- GdCo2AlO5 (space group P21): ML-HSE06 estimated band-gap energy 3.65 eV
- KCa10SbTe5S8 (space group Cc): ML-r2SCAN+rVV10 εs 13.1
- Hf0.8Zr0.2O2 in contact with silicon: ML-r2SCAN with hybrid band edges, after melting in r2SCAN (remark: this method failed a lab check) conduction-edge offset (Hf0.8Zr0.2O2 relative to Si) 1.42 eV
- Sn5(PO4)6 (space group R3): ML-r2SCAN electron effective mass 1.50 m_0
- ZnHgTe2 (space group Fmmm), neutral zinc-site vacancy, μ_Zn at the Zn-rich limit: ML-r2SCAN+rVV10 formation energy E_f 1.69 eV
- Zn2SnSiN4 (space group Pmn21), gallium substitutional on tin: an ML model of the study of a defect (r2SCAN, against HSE06's band edges, with one trapped carrier's self-interaction removed) (remark: further charges may be stable) mid-gap defect formation energy in the most favourable chemical-potential limit 0.75 eV
- film of hafnium monosilicide (210) on bismuth oxyselenide (103): ML-r2SCAN+rVV10 (remark: this method failed a lab check) work of separation 1.64 J/m²
- Na3La2Ge4Pt8Au (space group P-3m1): ML-HSE06 estimated band-gap energy 0.00 eV
- amorphous Sb64In21Zr15 oxide: ML-r2SCAN with HSE06's shift (remark: a learned potential made the glass; this method failed a lab check) estimated optical gap E_opt from Tauc extrapolation 3.07 eV
- Sr3PrCo2O8 (space group Cmm2): ML-r2SCAN+U (remark: 4f levels left out) estimated band-gap energy 0.00 eV
- Li4CePtO6 (space group C2): ML-r2SCAN electron effective mass 23.1 m_0
- Lu6RhO12 (space group R-3), calculated at 300 K: ML-r2SCAN lattice thermal conductivity κl in the absence of isotopic disorder 3.8 W/(m·K)
- Mg2Be3Cd3Te8 (space group P-4m2), temperature: 300: ML-r2SCAN+rVV10 direction-averaged phonon thermal conductivity of the isotopically pure crystal at 300 K from the Boltzmann transport equation with r2SCAN 5.7 W/(m·K)
- amorphous Si-Sc-O (cation ratio Si:Sc = 62:38): ML-r2SCAN+rVV10 (remark: a learned potential made the glass) elastic modulus (E) 80 GPa
- Y0.9La0.1O1.5 in contact with 4H-SiC: ML-r2SCAN with hybrid band edges (remark: a learned potential made the glass; this method failed a lab check) conduction-edge offset (Y0.9La0.1O1.5 relative to 4H-SiC) -0.14 eV
- amorphous Pb44Ga43Mo13 oxide: ML-r2SCAN+rVV10 (remark: a learned potential made the glass) formation energy E_f -1.80 eV/atom
- CsLi2NdAs2 (space group P-3m1), C on As's site: ML-r2SCAN+rVV10 with HSE06 band edges (remark: further charges may be stable; 4f levels left out) (0/−) acceptor level above the valence band 0.37 eV
- amorphous Si61Ga25La8Zn6 oxide: ML-r2SCAN+rVV10 (remark: a learned potential made the glass) mass density (ρ) 3.29 g cm⁻³
- titanium aluminide (101) coating on indium oxide (01−12) (corundum structure): ML-r2SCAN+rVV10 with HSE06 band edges n-type Schottky barrier height -0.66 eV
- amorphous Hf0.9La0.1O1.95 on 4H-SiC: ML-r2SCAN with hybrid band edges (remark: a learned potential made the glass; this method failed a lab check) conduction-edge offset (Hf0.9La0.1O1.95 relative to 4H-SiC) 0.83 eV
- Mg2Al2Zr5O15 (space group C2/m): ML-r2SCAN shear modulus G 73 GPa
- Sr2Al6Sn3 (space group P-62m): ML-r2SCAN ωp 3.60 eV
- YZr2Sb (space group Cmcm): ML-r2SCAN formation energy per atom -0.70 eV/atom
- Ra2U3BaO12 (space group Cc): ML-HSE06 estimated band-gap energy 3.89 eV